Machine-learning estimates, not calculations

At the ML-HSE06 level, the nearest-neighbour pair of Fe occupying one Al site and one H atom in an interstitial position in wurtzite AlN (space group P63mc) shows a binding energy when E_F lies at the conduction band's bottom of -0.21 eV. At the ML-HSE06 level, the first-neighbour pair formed by interstitial Li and a single Ta atom replacing Hf in monoclinic HfO2 shows a binding energy at E_F = the conduction band's bottom of 0.14 eV. At the estimated HSE06 level, a complex of As on the O sublattice and an extra H atom between lattice sites at nearest-neighbour separation in monoclinic ZrO2 (space group P21/c) shows a binding energy with pair and constituents neutral of 3.45 eV. According to ML-HSE06, Cl on O's site next to P on Ge's site in α-quartz GeO2 (space group P3121) has a neutral binding energy of 1.79 eV. According to estimated HSE06, a complex of F substituting for O and Lu at a Si site in alpha-quartz SiO2 (space group P3221) has a reaction energy gain for F_O(+1) + Lu_Si(0) → F_O–Lu_Si(+1) of 1.72 eV. According to ML-HSE06, Ba replacing a Hf atom next to a vacancy on the Hf site in Hf0.5Zr0.5O2 in hafnia's polar orthorhombic form, with Hf and Zr in alternate (001) planes has a fixed-charge binding energy (q = -2) of 1.84 eV. According to surrogate HSE06, the O_Si-C_i complex in diamond cubic Si (space group Fd-3m) has a binding energy with the Fermi level at the valence band's top of 2.19 eV. According to ML-HSE06, the Si_Ga-V_Zn complex in InGaZnO4 (space group P2/m) (an ordered alloy) has a neutral-state association energy of 2.4 eV. At the ML-HSE06 level, a boron atom occupying a gallium site next to a Ga_i interstitial in β-Ga2O3 (space group C2/m) shows a binding energy (positive if they attract) (B_Ga(0) + Ga_i(+1) → B_Ga–Ga_i(+1)) of 1.97 eV. According to ML-HSE06, substitutional As on the N sublattice paired with a F atom occupying a N site in wurtzite GaN (space group P63mc) has a binding energy of the neutral pair of 0.84 eV.